Pb0.5Ba0.5SnO3/Ca0.5Sr0.5HfO3 heterojunction, strained to Ba0.5Pb0.5ZrO3 (001)
functional: an ML model of a dielectric-dependent hybrid with spin–orbit coupling
remark: this method failed a lab check
conduction band offset of the second layer with respect to the first layer: 3.1 eV

PbTi0.25Zr0.75O3/SrTi0.25Hf0.75O3 heterojunction, strained to Sr0.5Pb0.5Zr0.75Sn0.25O3 (001)
functional: an ML model of a dielectric-dependent hybrid with spin–orbit coupling
remark: this method failed a lab check
conduction band offset of the second layer with respect to the first layer: 0.4 eV

β-Al0.5In0.25Ga1.25O3/β-Ga0.75Al1.25O3 heterojunction, strained to β-Ga2O3 (010)
functional: an ML model of a dielectric-dependent hybrid with spin–orbit coupling
remark: this method failed a lab check
conduction band offset of the second layer with respect to the first layer: 1.1 eV

LaGaO3/K0.5Ag0.5Ta0.25Nb0.75O3 heterojunction, strained to SrTiO3 (001)
functional: an ML model of a dielectric-dependent hybrid with spin–orbit coupling
remark: this method failed a lab check
conduction band offset of the second layer with respect to the first layer: -2.6 eV

SrHf0.75Zr0.25O3/AgSbO3 heterojunction, strained to LaInO3 (001)
functional: an ML model of a dielectric-dependent hybrid with spin–orbit coupling
remark: this method failed a lab check
conduction band offset of the second layer with respect to the first layer: -4.0 eV

PbSnO3/PbSn0.25Zr0.75O3 heterojunction, strained to PbSn0.5Ti0.5O3 (001)
functional: an ML model of a dielectric-dependent hybrid with spin–orbit coupling
remark: this method failed a lab check
conduction band offset of the second layer with respect to the first layer: 0.5 eV

SrTiO3/AgNb0.5Ta0.5O3 heterojunction, strained to LaAl0.5Y0.5O3 (001)
functional: an ML model of a dielectric-dependent hybrid with spin–orbit coupling
remark: this method failed a lab check
conduction band offset of the second layer with respect to the first layer: -0.3 eV

KSb0.25Ta0.75O3/Pb0.5Ba0.5SnO3 heterojunction, strained to BaSnO3 (001)
functional: an ML model of a dielectric-dependent hybrid with spin–orbit coupling
remark: this method failed a lab check
conduction band offset of the second layer with respect to the first layer: -0.6 eV